# Values estimated by a neural network for real and hypothetical materials (not first-principles results)

1. PtTe/ML h-BN contact: ML-r²SCAN+rVV10 work of adhesion W_adh for rigid separation 0.3 J/m²
2. bilayer La2TeI2: ML-r²SCAN+rVV10 (remark: this method failed a lab check) work of separation W_sep 0.21 J/m²
3. magnesium cyanamide (112̄0) (R3̄m)/carbon (100) (Fd3̄m) interface: ML-r²SCAN+rVV10 (remark: this method failed a lab check) W_sep 1.6 J/m²
4. Fdd2 Au2O3(010) on F-43m InSb(100): ML-r²SCAN+rVV10 (remark: this method failed a lab check) W_sep 3.0 J/m²
5. AlIr₄Nb₃ (space group P4/mmm): ML-r²SCAN, quasi-harmonic to first order direction-averaged linear expansion coefficient α_L(300 K) computed with the r2SCAN functional 7 ×10⁻⁶ K⁻¹
6. Al₂InRu (space group P2): ML-r²SCAN+rVV10 bulk modulus 128 GPa
7. amorphous In55Sn32Ge10Al3 oxide: ML-r²SCAN+rVV10 (remark: a learned potential made the glass) elastic modulus 112 GPa
8. Pd₂₄AgSr₇O₃₂ (space group Im3̄): ML-r2SCAN (remark: without LO-TO splitting) maximum zone-center phonon frequency (no LO-TO splitting) 587 cm^-1